Approximate values from a learned model for real and hypothetical materials (not simulated directly).

crystal & method & remark & effective work function [eV] \\
\hline
a-HfSiO4/crystalline HfNbN2 interface, interfacial oxygen 7 nm⁻² & ML-r2SCAN & a learned potential made the glass; this method failed a lab check & 5.1 \\
crystalline TaRhN2 on amorphous Al2O3 & ML-r2SCAN & a learned potential made the glass; this method failed a lab check & 4.7 \\
a-HfO2/largely disordered Be3Ni interface, interfacial oxygen 4.5 nm⁻² & ML-r2SCAN & a learned potential made the glass; this method failed a lab check & 3.7 \\
crystalline Tc3Ta on amorphous Al2O3 with 4.5 O/nm² between them & ML-r2SCAN & a learned potential made the glass; this method failed a lab check & 4.6 \\